Estimates, from a fitted model

For each compound: ML-estimated volume per atom [Å³/atom]; ML-estimated thermal conductivity λ [W/(m K)]; ML-estimated thermal expansion coefficient α [10⁻⁶/K]; ML-estimated melting point [K]; ML-estimated characteristic Debye temperature [K]
V2TeC2, 13.3 15 10.9 1932 388
Cu4NO6F, 11.5 2.2 15.3 917 332
Tb2Be2GeO7, 11.1 4.2 6.8 1951 548
K2Mg2Be2.6Mn0.4F12 (P213, No. 198), 12.7 2.3 17.1 1031 454
Pr3Sb4Pt7, 21 10 12.1 1696 198
Mn0.99Ni0.01AsRh, 14.9 4.2 12.8 1352 289
Gd2MnFeO6, 11.6 2.7 9.5 1980 427
B8P2H27SeC6S, 10.4 2.5 28.0 453 296
Na2LiSc3GaF15, 12.8 2.6 12.9 1047 436
Sr2Si5Os3, 18.1 13 9.7 1890 335
Cd2O16Si7, 11.9 3.6 3.5 1635 589
Hf5As3, 19.1 3.8 9.6 2412 258
ScCoSn, 18.1 4.5 12.1 1522 356
MgH4Br2S2 (Immm, No. 71), 18.5 1.4 29.9 466 205
BaPb4O4, 21 1.0 19.0 1106 157
K13Nb2Al6As10, 28 1.2 23.8 1144 207
HoSc2BrO4, 15.3 3.8 9.2 2222 409
C5S3O5F (P21/c, No. 14), 15.2 2.3 28.9 392 224
Sb1.7As0.3O3, 16.4 1.5 17.1 864 250
Ca6SSe5 (C2/m, No. 12), 26 6.2 14.9 2285 334
Rb4SiO4, 20 0.8 23.7 1095 225
Ca2YW2PO12, 12.4 2.3 9.3 1703 386
Al(IO3)3 (P63), 14.3 1.5 22.9 761 283
Ba2YB2FO6, 14.2 1.9 11.8 1796 376